Approximate values: calculated results with some random noise added.

We report the approximate DFT-HSE06 binding energy E$_{b}$ for neutral pair from neutral constituents (positive = bound) for a Zr-for-In substitution adjacent to a vacancy on the In sublattice in bixbyite In$_{2}$O$_{3}$ as 1.44 eV.
If you need the band offset VBM(bottom layer) − VBM(top layer) for 1L-arsenene/1L-GaSe (remark: this method failed a lab check: barrier for holes), approximate r²SCAN+rVV10 with HSE06 band edges gives -0.46 eV.
The approximate DFT-HSE06 value of the charge-state transition level (-/0) under the CBM for a substitutional Au impurity adjacent to a substitutional C impurity in diamond cubic Si (Fd$\bar{3}$m) is 0.52 eV.
Question: For diffusion of interstitial Mo in GaAs (F$\bar{4}$3m, zinc-blende, q=+2, unpaired electrons: 2) (remark: If the spin changes on the way, to 4 unpaired electrons, the barrier in r2SCAN could be as low as 1.17 eV; If the spin changes on the way, to 4 unpaired electrons, the barrier in HSE06 could be as low as 1.20 eV), what is the 3D migration energy barrier E$_{m}$ in approximate DFT-HSE06? Answer: 1.7 eV.
Estimated activation energy for diffusion for vacancy-assisted diffusion of substitutional Ti on Ta sites in Ta (Im$\bar{3}$m, bcc) (approximate DFT-r2SCAN): about 3.78 eV.
